Rough figures, taken from calculations and perturbed at random.

Method: approximate r²SCAN+rVV10 with HSE06 band edges; property: conduction band offset ΔEc (positive if lower in GaSe); structure: monolayer WSeS stacked on monolayer GaSe; value: -0.39 eV.
Approximate r²SCAN+rVV10 with HSE06 band edges | monolayer Mo0.5W0.5S2 stacked on monolayer HfS2 | conduction band offset ΔEc (positive if lower in HfS2) | about 1.12 eV
Q: What is the approximate r²SCAN+rVV10 with HSE06 band edges conduction band offset ΔEc (positive if lower in MoSeTe) for monolayer PtSeTe stacked on monolayer MoSeTe? A: -0.2 eV.
The conduction band offset ΔEc (positive if lower in SiH) that approximate r²SCAN+rVV10 with HSE06 band edges assigns to monolayer Mo0.25W0.75S2 stacked on monolayer SiH is -1.31 eV.
The short answer is that the approximate r²SCAN+rVV10 with HSE06 band edges conduction band offset ΔEc (positive if lower in WTeS) for monolayer Mo0.25W0.75Te2 stacked on monolayer WTeS is 0.21 eV.
Question: For monolayer Mo0.25W0.75S2 stacked on monolayer MoSi2N4, what is the conduction band offset ΔEc (positive if lower in MoSi2N4) in approximate r²SCAN+rVV10 with HSE06 band edges? Answer: -0.5 eV.
For the conduction band offset ΔEc (positive if lower in GaSe) of In2Se3-oct on GaSe, approximate r²SCAN+rVV10 with HSE06 band edges yields -1.76 eV.
Entry for monolayer HfSSe stacked on monolayer WS2: approximate r²SCAN+rVV10 with HSE06 band edges conduction band offset ΔEc (positive if lower in WS2) = -1.08 eV.
Next is monolayer ZrS2 stacked on monolayer WSe2, where approximate r²SCAN+rVV10 with HSE06 band edges puts the conduction band offset ΔEc (positive if lower in WSe2) at about -1.51 eV.
According to approximate r²SCAN+rVV10 with HSE06 band edges, the conduction band offset ΔEc (positive if lower in WSeTe) for PtTeS on WSeTe (remark: unreliable, as it has next to no gap) equals -1.3 eV.
Approximate r²SCAN+rVV10 with HSE06 band edges predicts the conduction band offset ΔEc (positive if lower in GeSe) for monolayer GaGeTe stacked on monolayer GeSe to be -0.57 eV.
Q: What is the approximate r²SCAN+rVV10 with HSE06 band edges conduction band offset ΔEc (positive if lower in ZrSe3) for monolayer PtSe2 stacked on monolayer ZrSe3? A: 0.95 eV.
In the approximate r²SCAN+rVV10 with HSE06 band edges description of monolayer SnSe2 stacked on monolayer WTe2 (remark: unreliable, as it has next to no gap), the conduction band offset ΔEc (positive if lower in WTe2) is -1.3 eV.
With exchange and correlation described by approximate r²SCAN+rVV10 with HSE06 band edges, the conduction band offset ΔEc (positive if lower in SnSe) for monolayer In2Se3-tet stacked on monolayer SnSe is about -1.1 eV.
For monolayer InOBr stacked on monolayer InSe, the approximate r²SCAN+rVV10 with HSE06 band edges conduction band offset ΔEc (positive if lower in InSe) is about -0.14 eV.
